Surrogate-model predictions

1. Al (001) deposited on Li2O (110): ML-r2SCAN+rVV10 (remark: this method failed a lab check: a work of adhesion's change between two substrates) work of separation 1.46 J/m²
2. P63/mcm Y5Si3(0001) on F-43m InAs(111)A: ML-r2SCAN+rVV10 (remark: this method failed a lab check: work of separation) work of separation 2.18 J/m²
3. Co(0001) on MgF2(101) (rutile structure): ML-r2SCAN+rVV10 (remark: this method failed a lab check: a work of adhesion's change between two substrates) work of separation 0.56 J/m²
4. Na (110) deposited on B-terminated ScB2 (11−21): ML-r2SCAN+rVV10 (remark: this method has passed no lab check, and failed one on pairs that react) work of separation 1.46 J/m²
5. film of PrCd (111) [Pm-3m] on GaN (10-10) [P6_3mc]: ML-r2SCAN+rVV10 (remark: this method failed a lab check: work of separation) work of separation 2.32 J/m²
6. film of MgI2 (0001) [P-3m1] on Sb2Te3 (0001) [R-3m]: ML-r2SCAN+rVV10 work of separation 0.23 J/m²
7. film of Bi2OS2 (001) [P4/nmm] on GeO2 (100) [P4_2/mnm]: ML-r2SCAN+rVV10 work of separation 0.42 J/m²
8. Ga(010) on AlPO4(10−12) (berlinite structure): ML-r2SCAN+rVV10 (remark: this method failed a lab check: a work of adhesion's change between two substrates) work of separation 0.45 J/m²
9. film of WN (10-10) [P-6m2] on RuO2 (101) [P4_2/mnm]: ML-r2SCAN+rVV10 work of separation 2.08 J/m²
10. film of LiF (100) [Fm-3m] on PbSe (100) [Fm-3m]: ML-r2SCAN+rVV10 work of separation 0.3 J/m²
11. film of YPt3 (110) [Pm-3m] on ScPt3 (100) [Pm-3m]: ML-r2SCAN+rVV10 work of separation 4.25 J/m²
12. film of TiC (100) [Fm-3m] on CuI (100) [F-43m]: ML-r2SCAN+rVV10 (remark: this method failed a lab check: work of separation) work of separation 0.84 J/m²